Surrogate-model predictions

monoclinic HfO2 in P21/c, calcium substituting for hafnium next to interstitial nitrogen by surrogate HSE06 => complex binding energy with E_F at the host's own trapped hole's level 1.04 eV
diamond-cubic Ge in Fd-3m, one Ta atom in place of a host Ge atom immediately neighbouring one K atom in an interstitial position by ML-predicted HSE06 (remark: shallow levels aren't counted) => +2/0 level, VBM-referenced 0.68 eV
h-BN in P63/mmc, B occupying one N site with the Cu_i defect as its nearest neighbour by ML-predicted HSE06 (remark: shallow levels aren't counted) => thermodynamic +2/+1 level above the valence band 0.57 eV
wurtzite GaN, 1NN complex of Lu occupying one Ga site with one C atom in place of a host Ga atom by ML-estimated HSE06 (remark: shallow levels aren't counted) => +2/+1 level, VBM-referenced 0.35 eV
wurtzite ZnO, P on Zn's site next to Ta on Zn's site by ML-predicted HSE06 (remark: shallow levels aren't counted) => energy of the +3/+2 transition above the valence band top 1.75 eV
crystalline InGaZnO4, with Ga and Zn ordered in rows, In monovacancy in the first coordination shell of one Na atom in place of a host In atom by ML-predicted HSE06 => binding energy evaluated at mid-gap 0.23 eV
alpha-Al2O3 in R-3c, substitutional F on the O sublattice paired with S replacing an O atom by ML-HSE06 => binding energy associated with F_O(-1) + S_O(0) → F_O–S_O(-1) 0.78 eV
SiO2 in P3221, Ga migration by the interstitial mechanism, α-quartz, charge +1 by ML-HSE06 => migration enthalpy 0.31 eV
tetragonal SrTiO3, single H interstitial adjacent to the Mo-on-Sr substitution by ML-HSE06 (remark: shallow levels aren't counted) => CBM-referenced depth of ε(+1/0) 0.14 eV
diamond cubic Si in Fd-3m, single C atom replacing Si next to one Mg atom in place of a host Si atom by ML-predicted HSE06 => binding energy (positive if they attract) (C_Si(0) + Mg_Si(-2) → C_Si–Mg_Si(-2)) 0.91 eV
SiC, Si-site F with an adjacent Si vacancy carrying total charge -1, 3C by surrogate r2SCAN => diffusion barrier 5.95 eV
LaAlO3 in R-3c, interstitial Ba in the +2 charge state, rhombohedral by ML-estimated r2SCAN => migration energy 1.72 eV
anatase TiO2, nearest-neighbor pair of scandium replacing a titanium atom and substitutional niobium on the titanium sublattice by ML-predicted HSE06 => fixed-charge binding energy for Nb_Ti(+1) + Sc_Ti(0) → Nb_Ti–Sc_Ti(+1) 0.02 eV
zinc-blende InP, O interstitial next to Mo substituting for In by surrogate HSE06 (remark: shallow levels aren't counted) => ε(+2/+1) measured down from the conduction band edge 0.93 eV
Hf0.5Zr0.5O2 in hafnia's polar orthorhombic form, with Hf and Zr in alternate (001) planes, Na_Hf substitution paired with a missing zirconium atom by estimated HSE06 => binding energy with the Fermi level at the host's own trapped hole's level 1.08 eV
β-Ga2O3, Ga_O substitutional defect and a single Te atom replacing O side by side by ML-predicted HSE06 (remark: shallow levels aren't counted) => thermodynamic charge transition level (+1/0) from the valence band 3.18 eV